Ba2As (I4/mmm), (112) surface by ML-r2SCAN+rVV10 => surface energy σ 0.48 J/m2
NbN (100) contact to 1L arsenene by ML-r2SCAN+rVV10 with HSE06 band edges (remark: this method failed a lab check) => Schottky barrier Φ$_n$ 0.34 eV
Fe$_3$Si$_2$ (R-3m) by ML-PBEsol => enthalpy of formation -0.38 eV/atom
orthorhombic Nb$_2$B$_3$ (010) deposited on cubic ZnSe (110) by ML-r2SCAN+rVV10 with HSE06 band edges (remark: this method failed a lab check) => Schottky barrier Φ$_n$ 0.73 eV
TcPt$_8$ (I4/mmm), (1 1 0)-oriented surface by ML-r2SCAN => vacuum work function 5.55 eV
ScZnGa$_2$ (Cmcm), (1 1 2)-oriented surface by ML-r2SCAN => vacuum work function 4.17 eV
Lu2BeO4 (Fddd), neutral O vacancy, O-rich by ML-r2SCAN => ΔE$_f$ 6.83 eV
interface of Ga$_{0.0625}$Al$_{0.9375}$Sb with In$_{0.0625}$Ga$_{0.9375}$P$_{0.0625}$Sb$_{0.9375}$, pseudomorphic on InP(001) by ML-HSE06 with spin–orbit coupling (remark: this method failed a lab check) => valence band offset ΔE$_v$ (positive if lower in In$_{0.0625}$Ga$_{0.9375}$P$_{0.0625}$Sb$_{0.9375}$) -0.38 eV
Cs$_9$In$_7$Sn$_3$I$_{29}$ (R-3m) by ML-r2SCAN+rVV10 => enthalpy of formation -1.06 eV/atom
In0.6875Al0.3125P/ZnS0.25Te0.75 on InP(110) by ML-HSE06 with spin–orbit coupling (remark: this method failed a lab check) => valence band offset ΔE$_v$ (positive if lower in ZnS$_{0.25}$Te$_{0.75}$) -0.29 eV
monoclinic HfS$_3$ (001) deposited on tetragonal AgAlSe$_2$ (110) by ML-r2SCAN+rVV10 (remark: this method failed a lab check) => W$_{sep}$ 0.22 J/m2
C$_9$H$_7$FeO$_4$ (C2), (0 0 1)-oriented surface by an ML model of the study of adsorption in HSE06 (starting from r2SCAN's structures) => adsorption energy E$_{ads}$ of OH calculated with the HSE06 hybrid functional 1.31 eV
LiHfFeAs (F-43m), (1 1 0)-oriented surface by ML-r2SCAN+rVV10 => surface energy σ 1.68 J/m2
ScPt$_2$Si$_4$ (Pnma) by ML-r2SCAN => ω$_p$ 3.16 eV
KPtTe3 (P21/m), (100) surface by ML-r2SCAN+rVV10 => vacuum work function 4.41 eV
RbSe$_2$O$_6$ (P1) by ML-r2SCAN => ε$_s$ 7.6